1. trigonal Li4Mo9Ta2Te12 in P3, neutral missing Te atom (VTe), Te-rich chemical potentials: ML-r²SCAN ΔE_f 2.99 eV
2. triclinic Eu2S5 in P1, neutral missing Eu atom (VEu), Eu-rich chemical potentials: ML-r2SCAN+rVV10 ΔE_f 5.85 eV
3. Ba2Ni2In in C2/c, neutral In vacancy, In-rich: ML-r²SCAN ΔE_f 1.95 eV
4. Hf4TaO6 in Cmcm, neutral O vacancy, O-rich: ML-r²SCAN ΔE_f 5.53 eV